Estimates, from a fitted model

# ML-estimated enthalpy of formation ΔH_f [eV/atom]; ML-estimated volume per atom [Å³]; ML-estimated bulk modulus [GPa]; ML-estimated Young modulus [GPa]
NaSb2 is -0.26 31 23 27.8
ScBr3 is -1.99 30 15 25.9
Zn0.95Cd0.05Te is -0.59 28 50 59
Sr2MgTe2Se is -1.77 31 40 59
Ca3S6W is -1.61 24 49 54
Sr2O3 is -2.53 15.4 90 107
ClCs6Dy21O34 is -3.56 16.6 100 129
CCaCe2O5Te is -2.88 16.8 73 83